Estimated by a model fitted to DFT

Compound & Functional & Remark & Work of separation [J/m²] \\
\hline
cubic SiC$_{2}$N$_{4}$(100)/rhombohedral AgScO$_{2}$(01-12) junction & ML-r2SCAN+rVV10 & - & 0.79 \\
orthorhombic ScSi(111)/orthorhombic Y$_{3}$GaO$_{6}$(110) junction & ML-r2SCAN+rVV10 & this method failed a lab check: work of separation & 1.12 \\
Fd-3m C(100) on P4/nmm BiOF(001) & ML-r2SCAN+rVV10 & - & 0.53 \\
cubic HfC(100)/rhombohedral NaInSe$_{2}$(11-20) junction & ML-r2SCAN+rVV10 & this method failed a lab check: work of separation & 0.67 \\
orthorhombic Ni$_{2}$Si(100)/orthorhombic Fe$_{3}$Al$_{2}$Si$_{4}$(001) junction & ML-r2SCAN+rVV10 & - & 4.29 \\
rhombohedral RbLaSe$_{2}$(10-14)/trigonal Li$_{2}$ZrF$_{6}$(10-10) junction & ML-r2SCAN+rVV10 & - & 0.52 \\
cubic TiC(100)/cubic Rb$_{2}$SnCl$_{6}$(100) junction & ML-r2SCAN+rVV10 & this method failed a lab check: work of separation & 0.23 \\
B2 TmTl(100)/tetragonal RbAlF$_{4}$(111) junction & ML-r2SCAN+rVV10 & this method failed a lab check: work of separation & 1.06 \\
orthorhombic SrSnO$_{3}$(010)/tetragonal SrTiN$_{2}$(001) junction & ML-r2SCAN+rVV10 & - & 3.05 \\
monoclinic Bi$_{2}$O$_{3}$(010)/trigonal HfSe$_{2}$(0001) junction & ML-r2SCAN+rVV10 & - & 0.22 \\
tetragonal Ta$_{3}$B$_{2}$(110)/zircon-type HfSiO$_{4}$(101) junction & ML-r2SCAN+rVV10 & this method failed a lab check: work of separation & 2.43 \\
Cmcm LaRh(010) on I4/mcm KInTe2(211) & ML-r2SCAN+rVV10 & this method failed a lab check: work of separation & 1.03 \\
Fm-3m Li3Sb(111) on F-43m CdTe(111)B & ML-r2SCAN+rVV10 & - & 0.99 \\
cubic ScSe(100)/bct In(001) junction & ML-r2SCAN+rVV10 & - & 0.81 \\
Ba(110) on Sr-ended SrHfO3(101) (orthorhombic perovskite structure) & ML-r2SCAN+rVV10 & this method failed a lab check: a work of adhesion's change between two substrates & 0.87 \\
P63/mmc Ti2GaN(10-11) on Pm-3n Cr3Si(100) & ML-r2SCAN+rVV10 & - & 3.32 \\
CsCl-type HoRh(111)/Mn5Si3-type Ti$_{5}$Si$_{3}$(0001) junction & ML-r2SCAN+rVV10 & - & 3.89 \\
hexagonal close-packed Os(0001)/cubic ScPt$_{3}$(100) junction & ML-r2SCAN+rVV10 & - & 4.61 \\
tetragonal Hf$_{3}$Te$_{2}$(001)/hexagonal WC(10-10) junction & ML-r2SCAN+rVV10 & - & 0.6 \\
bct In(110)/trigonal La$_{2}$O$_{3}$(0001) junction & ML-r2SCAN+rVV10 & this method failed a lab check: work of separation & 0.52 \\
orthorhombic Ta$_{5}$B$_{6}$(111)/B2 ThTe(110) junction & ML-r2SCAN+rVV10 & - & 2.73 \\
A15 W(110)/tetragonal Fe$_{2}$B(001) junction & ML-r2SCAN+rVV10 & - & 5.2 \\
cubic CoSi(111)/tetragonal CoSn$_{2}$(100) junction & ML-r2SCAN+rVV10 & - & 2.51 \\
β-Ta$_{2}$N(10-10)/CsCl-type PrMg(111) junction & ML-r2SCAN+rVV10 & - & 3 \\